Calculated results with some random noise added

approximate HSE06 gives Al on Ga's site next to Mn on Ga's site in wurtzite GaN a (0/-1) level measured from the valence band maximum of 1.95 eV.
approximate HSE06 predicts that silver in place of one silicon atom in diamond cubic Si (Fd-3m) (remark: at or just beyond a band edge in HSE06) has a transition level for +2/+1 relative to the VBM of -0.34 eV.
approximate HSE06 predicts that a vacancy of O next to interstitial H in polar orthorhombic HfO2 (remark: the atom fills the vacancy) has a +1/-1 thermodynamic level (from VBM) of 5.1 eV.
approximate HSE06 predicts that C on O's site next to Mg on Al's site in α-Al2O3 has a -1/-2 thermodynamic level (from VBM) of 5.31 eV.
approximate HSE06 predicts that C on O's site in tetragonal rutile SnO2 (remark: C_O(+4) may not be converged; the host may rearrange around C_O(+4)) has a thermodynamic charge transition level (+4/+2) from the valence band of 2.07 eV.
approximate HSE06 predicts that Al on Si's site next to a vacancy of C in 4H-SiC has a -1/-2 charge-state transition energy above the VBM of 2.86 eV.
approximate HSE06 predicts that the nearest-neighbour configuration of F occupying one O site and a single O vacancy in bixbyite Sc2O3 has a -1/-3 ionization level above the VBM of 5.4 eV.
approximate HSE06 predicts that Ca on Ga's site next to N on O's site in beta-Ga2O3 (C2/m) (remark: Ca_Ga–N_O(+1) has rearranged away from the named sites; the host may rearrange around Ca_Ga–N_O(+1)) has a thermodynamic +3/+1 level above the valence band of 0.6 eV.
approximate HSE06 predicts that a Sc_Zr substitution beside calcium substituting for zirconium in m-ZrO2 (remark: the host may rearrange around Ca_Zr–Sc_Zr(0); the host may rearrange around Ca_Zr–Sc_Zr(-1)) has an energy of the 0/-1 transition above the valence band top of 0.93 eV.
approximate HSE06 predicts that the Si_Al-V_Al pair in zinc-blende AlAs (remark: Si_Al–v_Al can rearrange into a lower defect) has a position of the -1/-2 level above the VBM of 1.02 eV.
approximate HSE06 predicts that Ta on the Mo sublattice as a nearest neighbour of one P atom in place of a host S atom in bulk 2H-MoS2 has a (-1/-2) level measured from the valence band maximum of 0.45 eV.
approximate HSE06 predicts that the nearest-neighbour configuration of N at a site normally held by O and the V_O defect in orthorhombic Si2N2O has a thermodynamic charge transition level (-1/-2) from the valence band of 6.22 eV.
approximate HSE06 gives a nearest-neighbor pair of substitutional N on the O sublattice and a N_O substitution in HfSiO4 (I41/amd) a transition level above valence band (+1/0) of 2.69 eV.
approximate HSE06 gives B substituting for Ge directly beside a vacancy on the Si sublattice in SiGe, ordered as zinc blende (the real alloy is random) a (0/-1) level measured from the valence band maximum of 0.09 eV.
approximate HSE06 predicts that P on the Si site paired with P replacing a Si atom in beta-Si3N4 (P63/m) (remark: some electrons of P_Si–P_Si(-4) may be the host's own; P_Si–P_Si(-4) may not be converged) has a position of the -2/-4 level above the VBM of 5.27 eV.
approximate HSE06 gives a complex of germanium substituting for lanthanum and a vacant lanthanum site in hexagonal La2O3 (remark: the host may rearrange around Ge_La–v_La(0); Ge_La–v_La can rearrange into a lower defect) a 0/-2 level, VBM-referenced of 1.32 eV.
approximate HSE06 gives a single F interstitial immediately neighbouring the Hf-on-In substitution in bixbyite In2O3 (Ia-3) (remark: Hf_In–F_i can rearrange into a lower defect) a transition level for +1/0 relative to the VBM of 0.93 eV.